Machine-learning estimates for real and hypothetical materials (not first-principles results).

- monoclinic Ag3SbS3 (P21/c, #14): ML-r2SCAN meta-GGA (remark: without LO-TO splitting) maximum zone-center phonon frequency (no LO-TO splitting) 345 cm^-1
- C2/c VS4(010) on R-3m MgAl2Se4(0001): ML-r2SCAN+rVV10 with HSE06 band edges hole barrier from VS4 into MgAl2Se4 -0.2 eV
- orthorhombic LiSc2HO3 (Immm, #71): ML-r2SCAN meta-GGA low-frequency dielectric constant 19
- hexagonal Hf (P63/mmc, #194), isolated Al solute atom: ML-r2SCAN meta-GGA ΔH_sol (elemental solute reference) -0.6 eV
- monoclinic Cu2CoSe4(4 0 -1) surface (C2/m, #12): ML-RPBE energy of adsorption of CO (GGA-RPBE) -0.5 eV
- orthorhombic CaTh2H6Se3O16(1 2 0) surface (Pccm, #49), from the bulk band edges: ML-HSE06 hybrid DFT ionisation energy 8.3 eV
- permingeatite (Cu3SbSe4), Cu vacancy migration, path: the easiest: ML-r2SCAN on a learned potential's paths migration energy ΔEm 0.8 eV
- monoclinic Ca8Mg15Sc12Pt5 (Cm, #8): ML-r2SCAN meta-GGA bulk modulus K 43 GPa
- cubic AlP (F-43m, #216), S at the P position, in the growth that favours it most: ML-r2SCAN with HSE06 band edges (remark: further charges may be stable) formation energy with the Fermi level at midgap -0.2 eV
- triclinic BaZrSbO6 (P-1, #2): ML-r2SCAN and HSE06 low-frequency dielectric constant 13
- amorphous SiO2/HfO2 with a mixed-oxide dipole layer (50% Mg, 50% Ti): ML-r2SCAN meta-GGA (remark: a learned potential made the glass; this method failed a lab check; the HfO2 is largely crystalline) Vth change -0.18 V
- KTaO3/KTa0.25Sb0.75O3 on La0.5Y0.5Sc0.5Lu0.5O3(001): an ML model of a dielectric-dependent hybrid + SOC (remark: this method failed a lab check) electron barrier from KTaO3 into KTa0.25Sb0.75O3 -1.2 eV